formula, functional, remark, effective work function [eV]
CdRh on amorphous ZrO2, ML-DFT (r2SCAN), a learned potential made the glass; this method failed a lab check, 4.0